Estimated by a model fitted to DFT

1. P63/mmc Tc(10-10) on C2/m MgV2O6(001): estimated r2SCAN+rVV10 (remark: this method failed a lab check: work of separation) work of separation 1.7 J/m²
2. film of cubic ScSe (100) on tetragonal In (001): estimated r2SCAN+rVV10 work of separation 0.8 J/m²
3. Pd (111)/MnP-structured PdSi (111) stack: estimated r2SCAN+rVV10 (remark: this method has passed no lab check, and failed one on pairs that react) work of separation 3.7 J/m²
4. film of trigonal CaSb2O6 (10-12) on cubic BeSe (100): estimated r2SCAN+rVV10 work of separation 2.1 J/m²
5. film of orthorhombic PdSi (101) on cubic CaO (100): estimated r2SCAN+rVV10 (remark: this method failed a lab check: work of separation) work of separation 0.7 J/m²
6. I4/mmm Sr2TiO4(001) on I-42d CaGeN2(001): estimated r2SCAN+rVV10 work of separation 1.8 J/m²
7. film of cubic FeNi3 (100) on rhombohedral Al2O3 (01-12): estimated r2SCAN+rVV10 (remark: this method failed a lab check: work of separation) work of separation 2 J/m²
8. film of cubic VN (100) on orthorhombic CaAg (111): estimated r2SCAN+rVV10 work of separation 1.4 J/m²
9. film of trigonal Ta2C (0001) on hexagonal Ni3N (0001): estimated r2SCAN+rVV10 work of separation 5.6 J/m²
10. I4/mcm Ta5Si3(101) on Pm-3m ScAl3(111): estimated r2SCAN+rVV10 work of separation 3.2 J/m²
11. film of cubic HoRh (110) on cubic ScNiSb (110): estimated r2SCAN+rVV10 (remark: this method failed a lab check: work of separation) work of separation 2.6 J/m²
12. film of cubic Ag (111) on orthorhombic WP2 (111): estimated r2SCAN+rVV10 work of separation 1.8 J/m²
13. P63/mcm Sc5Ge3(10-10) on I4/mmm Gd2BiO2(103): estimated r2SCAN+rVV10 work of separation 2.4 J/m²
14. Fe(110) on Ta-ended TaN(0001) (ε-TaN structure): estimated r2SCAN+rVV10 (remark: this method has passed no lab check, and failed one on pairs that react) work of separation 5.6 J/m²
15. film of tetragonal YSi2 (001) on cubic TmAu (110): estimated r2SCAN+rVV10 work of separation 2.4 J/m²
16. Pm-3m ThTe(111) on C2/m Lu2Si2O7(110): estimated r2SCAN+rVV10 (remark: this method failed a lab check: work of separation) work of separation 1.5 J/m²
17. film of orthorhombic PdSi (011) on hexagonal NbSe2 (0001): estimated r2SCAN+rVV10 work of separation 1 J/m²
18. I4/mcm CuAl2(101) on Immm Li2PdO2(001): estimated r2SCAN+rVV10 (remark: this method failed a lab check: work of separation) work of separation 1.6 J/m²
19. film of rhombohedral RbLuS2 (10-14) on cubic Rb2Se (110): estimated r2SCAN+rVV10 work of separation 0.4 J/m²
20. film of cubic YPd3 (110) on orthorhombic LaYO3 (110): estimated r2SCAN+rVV10 (remark: this method failed a lab check: work of separation) work of separation 1.6 J/m²
21. film of 4H SiC (0001)B on cubic GaSb (110): estimated r2SCAN+rVV10 work of separation 1.7 J/m²
22. P63/mmc Tc(0001) on P-3m1 CaMg2As2(0001): estimated r2SCAN+rVV10 (remark: this method failed a lab check: work of separation) work of separation 1.8 J/m²
23. film of cubic Sr3SnO (100) on cubic LaPt2 (100): estimated r2SCAN+rVV10 work of separation 1.7 J/m²
24. film of tetragonal TmOI (001) on orthorhombic OsP2 (101): estimated r2SCAN+rVV10 work of separation 0.4 J/m²
25. Pa-3 CuS2(110) on P4mm BaTiO3(110): estimated r2SCAN+rVV10 (remark: this method failed a lab check: work of separation) work of separation 1 J/m²
26. film of cubic Pt (100) on orthorhombic Bi2MoO6 (110): estimated r2SCAN+rVV10 (remark: this method failed a lab check: work of separation) work of separation 1.2 J/m²
27. Ni (001)/rock salt-structured VC (110) stack: estimated r2SCAN+rVV10 (remark: this method has passed no lab check, and failed one on pairs that react) work of separation 4.8 J/m²
28. film of cubic NdSb (100) on rhombohedral Ti2O3 (11-20): estimated r2SCAN+rVV10 work of separation 1.3 J/m²
29. P6/mmm MgB2(10-11) on Ccce AuSn4(010): estimated r2SCAN+rVV10 work of separation 1.4 J/m²
30. Pnma SrRuO3(010) on P4/nmm Bi2OS2(001): estimated r2SCAN+rVV10 (remark: this method failed a lab check: work of separation) work of separation 1.8 J/m²
31. Ag (001)/BaO-terminated cubic perovskite-structured BaSnO3 (001) stack: estimated r2SCAN+rVV10 (remark: this method failed a lab check: a work of adhesion's change between two substrates) work of separation 0.6 J/m²
32. film of orthorhombic YSi (111) on hexagonal BN (0001): estimated r2SCAN+rVV10 (remark: this method failed a lab check: work of separation) work of separation 0.3 J/m²